Properties predicted by machine learning.

Crystal	Space group	System	Functional	Remark	Acceptor ionization energy (0/-) [eV]
orthorhombic Ba3HfF10 (barium hafnium fluoride)	Cmcm	substitutional S on the F site	ML-HSE06	further charges may be stable	4.49
monoclinic Pr3SbO3	C2/m	Sb-on-O antisite defect	ML-r²SCAN with HSE06 band edges	further charges may be stable; 4f levels left out	0.00
Ca3Mg6Ga6Sb4P8	I-42m	Mg vacancy	ML-r²SCAN with HSE06 band edges	further charges may be stable	0.07
Ga3RhO6	Cm	Ga on O's site	ML-DD-RSH-CAM	further charges may be stable	3.22